Mg3Cd6As8P4 [Ibca] by ML-r²SCAN => ion-clamped dielectric constant (r²SCAN) 11.9
amorphous Al74P22Si4 oxynitride with 44% N by ML-r2SCAN+rVV10 (remark: a learned potential made the glass) => E_form -2.19 eV per atom